Machine-learning estimates, not calculations

1. N-terminated antiperovskite-type Ti3AlN(111)/V(110) interface: ML-estimated r²SCAN+rVV10 (remark: this method has passed no lab check, and failed one on pairs that react) ideal work of separation (W_sep) 5.06 J m⁻²
2. face-centered cubic Ni(100)/cubic MgTe2(100) junction: ML-estimated r²SCAN+rVV10 (remark: this method failed a lab check: work of separation) separation work 1.77 J m⁻²
3. hexagonal C(0001)/cubic CoSi(111) junction: ML-estimated r²SCAN+rVV10 separation work 0.65 J m⁻²
4. β-YF3-type YF3(001)/Ce(001) interface: ML-estimated r²SCAN+rVV10 (remark: this method failed a lab check: a work of adhesion's change between two substrates) ideal work of separation (W_sep) 1.28 J m⁻²
5. cubic Ba3SnO(110)/cubic NbRuSb(110) junction: ML-estimated r²SCAN+rVV10 (remark: this method failed a lab check: work of separation) separation work 1.26 J m⁻²
6. hexagonal Be(0001)/cubic Pd3Sn(110) junction: ML-estimated r²SCAN+rVV10 separation work 3.58 J m⁻²
7. orthorhombic Cr3C2(001)/hexagonal Zr(10-10) junction: ML-estimated r²SCAN+rVV10 separation work 4.27 J m⁻²
8. rhombohedral Zr3O(0001)/face-centered cubic Ag(110) junction: ML-estimated r²SCAN+rVV10 separation work 2.86 J m⁻²
9. Pnnm FeAs2(101) on I-42d CdSnAs2(100): ML-estimated r²SCAN+rVV10 separation work 1.17 J m⁻²
10. wurtzite CuI(10-10)/orthorhombic Sc2Te3(001) junction: ML-estimated r²SCAN+rVV10 separation work 0.32 J m⁻²
11. orthorhombic Co2Si(100)/cubic Laves phase YNi2(110) junction: ML-estimated r²SCAN+rVV10 separation work 4.59 J m⁻²
12. hexagonal Ta5N6(0001)/rhombohedral RbLaS2(0001) junction: ML-estimated r²SCAN+rVV10 (remark: this method failed a lab check: work of separation) separation work 0.23 J m⁻²
13. cubic YIr2(111)/cubic HoTl(111) junction: ML-estimated r²SCAN+rVV10 separation work 3.83 J m⁻²
14. hexagonal CrSb(0001)/orthorhombic Cu2SnTe3(101) junction: ML-estimated r²SCAN+rVV10 separation work 1.83 J m⁻²
15. Hf(0001) on RuB2(210) (ruthenium diboride structure): ML-estimated r²SCAN+rVV10 (remark: this method has passed no lab check, and failed one on pairs that react) ideal work of separation (W_sep) 5.01 J m⁻²
16. fcc Ac(100)/tetragonal CuGaSe2(110) junction: ML-estimated r²SCAN+rVV10 (remark: this method failed a lab check: work of separation) separation work 1.77 J m⁻²